Learned estimates of DFT results for known or invented materials.

[ML-r2SCAN+rVV10] Pd4Se (110)/YFeO3 (110) (remark: this method failed a lab check): work of separation W_sep = 1.62 J/m²
[ML-r2SCAN+rVV10] ScRh3 (111)/K2PtCl6 (110), fit 3 (remark: this method failed a lab check): work of separation W_sep = 1.29 J/m²
[ML-r2SCAN+rVV10] Cs2P3 (100)/CuAlS2 (110) (remark: this method failed a lab check): work of separation W_sep = 0.41 J/m²
[ML-r2SCAN+rVV10] MoP (0001)/tetragonal MoO2 (101), fit 2 (remark: this method failed a lab check): work of separation W_sep = 4.03 J/m²
[ML-r2SCAN+rVV10] MnPd (110)/SiC (110) [F-43m] (remark: this method failed a lab check): work of separation W_sep = 2.84 J/m²
[ML-r2SCAN+rVV10] CeO2 (110)/AlSb (110) (remark: this method failed a lab check): work of separation W_sep = 1.60 J/m²
[ML-r2SCAN+rVV10] MgS (100)/SnO2 (110) (remark: this method failed a lab check): work of separation W_sep = 0.77 J/m²
[ML-r2SCAN+rVV10] NdMg2 (100)/Cu (111), fit 2 (remark: this method failed a lab check): work of separation W_sep = 2.46 J/m²